A fitted model's guesses for real and hypothetical materials.

KSbO2 [C2/c, #15]
functional: ML-r2SCAN
B: 26 GPa

Ho2TmNb [P63cm]
functional: ML-r2SCAN
B: 55 GPa

Zr2Ni2AlSb [I-42d, #122]
functional: ML-r2SCAN+rVV10
B: 134 GPa

K3HfSc13Sn2O19 [Pm, #6]
functional: ML-r2SCAN
B: 103 GPa

MnFeAs4O12 [C2]
functional: ML-r2SCAN+U
B: 62 GPa

K3Sc6TiCr2GeSe11 [P4/mmm, #123]
functional: ML-r2SCAN
B: 57 GPa

Sc3Ru4In [Im-3m, #229]
functional: ML-r2SCAN
B: 162 GPa

magnesium polonide [Fm-3m, #225]
functional: ML-r2SCAN+rVV10
B: 45 GPa